Estimates, from a fitted model

# ML-estimated E_g [eV]; ML-estimated Young's modulus E [gigapascals]
Mg4 Se9 Si2 Zn1, 3.03 62
Ag1 Br4 Co2 I1, 2.75 18.8
Cu3 La1 Se3, 1.07 71
C18H14N2Se0.4O1.6S2, 2.19 13.6
AgC0.25I0.01SNO0.75, 2.83 18.3
Zn0.3Mn0.7Ga2Se4, 2.47 56
ordered SrBaAl2O5, 5.67 141
Ba1 Ga2 Se6 Si1, 2.82 53